Predictions of a model fitted to DFT (not simulated directly).

Se-Te-Ge glass (35 at.% Te and 29 at.% Ge, balance Se) by ML-r2SCAN (remark: a learned potential made the glass) → static relative permittivity 14.6
InPd7 in I4/mmm by ML-r2SCAN → formation enthalpy -0.25 eV/atom
glassy Mo-Lu-Zr (23 at.% Lu and 8 at.% Zr, balance Mo) by ML-r2SCAN (remark: a learned potential made the glass; the modulus is about 15% above a fully relaxed glass's) → Young's modulus E 99 GPa
Al2InF9 in P-3c1, (0001) surface plane, from the bulk band edges by ML-HSE06 → ionization potential (IP) 12.06 eV
AlZr4N2S in P-6m2, (20-23) surface by ML-r2SCAN → E_ads(O) from r2SCAN -3.01 eV
PtW14Zr in P4/mmm by ML-r2SCAN → ħω_p 4.79 eV
Y2Ca2O5 in Cmcm, (0 1 1) surface plane by ML-r2SCAN+rVV10 → surface energy 1.29 J m-2
Pm-3m Ti3InN(111) on top of Pbcn BiVO4(010) by ML-r2SCAN+rVV10 with HSE06 band edges (remark: this method failed a lab check) → electron barrier height 0.38 eV
K2LiAsO4 in R-3c by ML-r2SCAN → shear modulus G 22.3 GPa
Au3Mn/a-Al2O3 gate stack by ML-r2SCAN (remark: a learned potential made the glass; this method failed a lab check) → EWF 4.80 eV
BeReHf2 in P4/mmm, (1 0 2) surface plane by ML-r2SCAN → surface energy 2.45 J m-2
amorphous Ge8S57Se24Bi11 by ML-r2SCAN+rVV10 (remark: a learned potential made the glass) → density ρ 3.45 g/cm³
SnSr2O4 in Cmce, La substitutional on Sr, in the growth that favours it most by ML-r2SCAN with HSE06 band edges (remark: further charges may be stable) → E_form (EF at midgap) -0.74 eV
ThPa2Ni6Ge12 in P4/mmm by ML-r2SCAN → shear modulus G 65 GPa
Co(K) alloy at 500 K by ML-r2SCAN → ΔG_seg at grain boundaries -1.89 eV
ErNa3Cl6 in P21/c by ML-r2SCAN+rVV10 → valence-band hole effective mass 4.8 m₀